Output of a DFT surrogate for known or invented materials (not calculations):

Formula & Space group & System & Theory & Formation energy [eV] \\
\hline
C15H12N4O2 & P-1 & neutral H vacancy, H-rich & ML-r2SCAN & 1.87 \\